Neither calculated nor measured, every value below is a machine-learned model's estimate of what the named method would find. Some random noise has been added.

ML-estimated r2SCAN predicts the segregation energy per atom (most stable interface position minus a position inside the semiconductor) for Al on a host lattice site where VIr meets Si(111) (remark: an idealized interface) to be -1.61 eV.
For Li at an interstitial site sitting between the Hf3Si2 film and the Si(001) surface (remark: an idealized interface), the interface segregation energy (lowest-energy interface site minus semiconductor bulk site) at the ML-estimated r2SCAN level of theory is -0.4 eV.
The ML-estimated r2SCAN value of the best-site segregation energy (interface minus semiconductor interior) for an interstitial S atom sitting between the CaGe film and the SiGe(001) surface (remark: an idealized interface) is -3.77 eV.
With ML-estimated r2SCAN, the interfacial dopant segregation energy for substitutional Sb on the Si site at the buried interface of ScAg-covered SiGe(001) (remark: an idealized interface) is -1.06 eV.
If you need the segregation energy per atom (most stable interface position minus a position inside the semiconductor) for an interface between Ga and Si(110) containing In occupying one Si site (remark: an idealized interface), ML-estimated r2SCAN gives -1.2 eV.
Our ML-estimated r2SCAN estimate of the segregation energy (minimum dopant energy over interface sites minus its energy within the semiconductor) for one vanadium atom in an interstitial position at the Rh2Ge/SiGe(001) interface (remark: an idealized interface) is -2.0 eV.
Checked the ML-estimated r2SCAN dopant segregation energy for an extra Mo atom between lattice sites at the interface between Ni5Ga3 (relaxed from COD 1523251) and Si(111) (remark: an idealized interface) and got about -2.01 eV.
For the energy of segregation (dopant at the optimal interface site minus dopant in the semiconductor) for an interstitial S atom sitting between the amorphous Lu0.8Ti0.2O1.6 film and the Si(001) surface (remark: an idealized interface; a learned potential made the glass), the ML-estimated r2SCAN value is -1.5 eV.
The value we adopt for the ML-estimated r2SCAN interface segregation energy (lowest-energy interface site minus semiconductor bulk site) of a substitutional Bi atom at the interface of Ge(110) with an overlayer of RhSi (FeSi type) (remark: an idealized interface) is -1.4 eV.
Note that the ML-estimated r2SCAN minimum segregation energy (interface minus semiconductor interior, at the most favourable site) for the Cu/Ge(001) interface with the Mg_Ge substitutional defect (remark: an idealized interface) is -1.7 eV.
For an extra Nb atom between lattice sites placed at the amorphous La2O3-on-Ge(001) interface (remark: an idealized interface; a learned potential made the glass), ML-estimated r2SCAN gives the interfacial segregation energy (energy at the preferred interface site, taking the semiconductor interior as zero) as -5.5 eV.
Turning to a single C interstitial placed at the Mg-on-Si(111) interface (remark: an idealized interface), the ML-estimated r2SCAN minimum segregation energy (interface minus semiconductor interior, at the most favourable site) amounts to -1.93 eV.
Using ML-estimated r2SCAN, we find that the segregation energy (best interface site versus semiconductor bulk, negative values favour pile-up) for one Pd atom in an interstitial position at the interface of SiGe(001) with an overlayer of amorphous Al0.9Mg0.1O1.45 (remark: an idealized interface; a learned potential made the glass) is about -0.3 eV.
What does ML-estimated r2SCAN give for the segregation energy of Cl at an interstitial site at the Y2Au/Si(001) interface (remark: an idealized interface)? about -6.3 eV.
